Machine-learned estimates follow: all values approximate what the named method would give, and none is a calculation or measurement. Some random noise has been added.

Next is a single B atom replacing Ge at the plane of contact between Pt2Ge and Ge(111) (remark: an idealized interface), where ML-estimated r2SCAN puts the segregation energy (final minus initial energy as the dopant leaves the semiconductor interior for the best interface site) at -0.7 eV.
The ML-estimated HSE06 data give the neutral-state binding energy for a substitutional Zn atom immediately neighbouring the Be_Si substitutional defect in silicon as about 1.3 eV.
The predicted neutral complex binding energy for one Mn atom in an interstitial position directly beside substitutional Nb on the Si site in SiGe, using ML-estimated HSE06, is 1.2 eV.
According to ML-estimated HSE06, the overall cluster binding energy (all species neutral, positive when more stable than the fully separated parts) for a monovacancy with three Zn and one S substituted in its first shell in silicon equals 7.7 eV.
Turning to Co(0001)/ThO2(111) (fluorite structure) with an amount of F equivalent to 0.11 ML between film and substrate (remark: not checked against measurements), the ML-estimated r2SCAN relaxed adhesion energy (work per area to split the interface, minimized over which surface keeps the impurity) amounts to 1.2 J/m2.
The ML-estimated HSE06 data give the binding energy (cost of moving the two defects far apart, all species neutral) for Si (Fd-3m) containing Mg substituting for Si and interstitial O as nearest neighbours as 1.15 eV.
In ML-estimated r2SCAN, the best-site segregation energy associated with the Mo3Ge/Si(110) interface with Al on the Si sublattice (remark: an idealized interface) is -1.6 eV.
[ML-estimated r2SCAN+rVV10] The impurity-modified work of separation for CoAl(110) deposited over 9.2 N atoms per square nanometre on TaN(10-10) (tungsten carbide structure) (remark: this method has passed no lab check, and failed one on pairs that react) is 1.6 J/m².
Applied to a single Co interstitial sitting between the Nb6C5 (relaxed from COD 1536531) film and the Si(111) surface (remark: an idealized interface), ML-estimated r2SCAN gives the segregation energy as -2.2 eV.
At the ML-estimated HSE06 level, the pair binding energy (energy of the isolated neutral defects minus that of the neutral pair) for Zr substituting for Ge adjacent to Ta on a host lattice site in Ge (Fd-3m) is 1.89 eV.
For the segregation energy (energy change on moving the dopant from inside the semiconductor to its most stable interface site) for Fe at an interstitial site at the EuSi2/Ge(110) interface (remark: an idealized interface), the ML-estimated r2SCAN value is -5.0 eV.
Next is the O_Si substitutional defect and an extra Ru atom between lattice sites on neighbouring sites in SiGe, where ML-estimated HSE06 puts the binding energy (neutral pair relative to its separate neutral parts, positive if bound) at 1.65 eV.
The value we adopt for the ML-estimated r2SCAN interface segregation energy of an interface between GdSi and Ge(001) containing one Zn atom in an interstitial position (remark: an idealized interface) is -2.8 eV.
For an interface between amorphous Al2Mg2O5 and Si(001) containing substitutional Sb on the Si site (remark: an idealized interface; a learned potential made the glass), we find the ML-estimated r2SCAN best-site segregation energy (interface minus semiconductor interior) to be about -0.3 eV.
We consider a pair of adjacent defects in zinc-blende GaSb comprising interstitial Pd and one Be atom in place of a host Ga atom, for which the ML-estimated HSE06 defect-pair binding energy (all species neutral, positive for attraction) is 1.3 eV.
With the ML-estimated HSE06 functional, the pair dissociation energy (energy needed to split the neutral pair into isolated neutral defects) for a defect pair in SiO2 (P3221) with interstitial Zn next to As occupying one O site works out to about 5.12 eV.
Result for a complex of the La-on-Ga substitution and a single Ti atom replacing Ga at nearest-neighbour separation in zinc-blende GaSb, ML-estimated HSE06 level, pair dissociation energy (energy needed to split the neutral pair into isolated neutral defects): 0.70 eV.
The value we adopt for the ML-estimated HSE06 neutral binding energy (referenced to the two isolated neutral defects, positive if pairing is favoured) of the nearest-neighbour pair of a single Zn atom replacing Ca and a single F interstitial in fluorite CaF2 is 1.4 eV.
